{"compound": "BaCrSi3", "space_group": "I4mm", "method": "ML-r2SCAN", "mean interband ε2 from 800 to 2500 nm": 27.4}
{"compound": "tetragonal GaTeV", "space_group": "P4/nmm", "method": "ML-r2SCAN", "mean interband ε2 from 800 to 2500 nm": 11.5}
{"compound": "orthorhombic Au3Ni6Pt5Ru3", "space_group": "Ama2", "method": "ML-r2SCAN", "mean interband ε2 from 800 to 2500 nm": 77.2}
{"compound": "Ti5CSb3", "space_group": "P63/mcm", "method": "ML-r2SCAN", "mean interband ε2 from 800 to 2500 nm": 35.7}
{"compound": "monoclinic As5Cr6F", "space_group": "C2/m", "method": "ML-r2SCAN", "mean interband ε2 from 800 to 2500 nm": 22.3}
{"compound": "orthorhombic Ga4TaW3", "space_group": "Pmm2", "method": "ML-r2SCAN", "mean interband ε2 from 800 to 2500 nm": 37.8}
{"compound": "orthorhombic AlGa4Mg2Rh", "space_group": "Amm2", "method": "ML-r2SCAN", "mean interband ε2 from 800 to 2500 nm": 34.9}
{"compound": "rhombohedral Bi3GeLu8Te4", "space_group": "R-3m", "method": "ML-r2SCAN+rVV10", "mean interband ε2 from 800 to 2500 nm": 3.5}